{"formula": "amorphous Si73Zr27 oxide", "xc": "an ML model of a learned potential", "density [g/cm³]": 2.86}
{"formula": "aluminum silicon oxynitride glass (Al0.57Si0.43O0.949N0.511)", "xc": "an ML model of a learned potential", "density [g/cm³]": 2.84}
{"formula": "Si0.69As0.24Sb0.07 glass", "xc": "an ML model of a learned potential", "density [g/cm³]": 3.94}
{"formula": "Se0.75As0.17Si0.08 glass", "xc": "an ML model of a learned potential", "density [g/cm³]": 3.91}
{"formula": "amorphous S56Mg44 oxynitride with 32% N", "xc": "an ML model of a learned potential", "density [g/cm³]": 3.17}
{"formula": "aluminum silicon tantalum scandium oxynitride glass (Al0.42Si0.34Ta0.12Sc0.12O1.302N0.325)", "xc": "an ML model of a learned potential", "density [g/cm³]": 3.65}
{"formula": "amorphous Si86Ta14 oxynitride with 5% N", "xc": "an ML model of a learned potential", "density [g/cm³]": 2.94}
{"formula": "silicon scandium oxynitride glass (Si0.7Sc0.3O1.19N0.44)", "xc": "an ML model of a learned potential", "density [g/cm³]": 2.88}
{"formula": "amorphous Si77Mg23 oxide", "xc": "an ML model of a learned potential", "density [g/cm³]": 2.32}
{"formula": "Y0.39Ta0.36Si0.25O1.98 glass", "xc": "an ML model of a learned potential", "density [g/cm³]": 5.52}
{"formula": "Se0.7Ge0.21Si0.09 glass", "xc": "an ML model of a learned potential", "density [g/cm³]": 3.62}
{"formula": "amorphous Si95Al5 oxynitride with 33% N", "xc": "an ML model of a learned potential", "density [g/cm³]": 2.57}
{"formula": "Si0.53Al0.42Ti0.05O1.79 glass", "xc": "an ML model of a learned potential", "density [g/cm³]": 2.44}
{"formula": "Te0.45Ge0.4Se0.12Sb0.03 glass", "xc": "an ML model of a learned potential", "density [g/cm³]": 5.27}
{"formula": "silicon aluminum yttrium oxynitride glass (Si0.53Al0.41Y0.06O1.284N0.321)", "xc": "an ML model of a learned potential", "density [g/cm³]": 2.84}
{"formula": "Si0.88Sc0.12O1.94 glass", "xc": "an ML model of a learned potential", "density [g/cm³]": 2.29}